Approximate values from a learned model for possibly hypothetical materials (not first-principles results):

Within ML-r²SCAN+rVV10, the RbLaO2 (0001)/Ag2BaSnSe4 (001) interface (remark: this method failed a lab check) is found to have a work of separation (WoS) of 0.24 J/m².
A (10$\bar{1}$2)-oriented surface of rhombohedral Cr$_{9}$C$_{4}$ in R32 was studied in ML-r²SCAN, where its surface energy per unit area equals 2.42 J/m².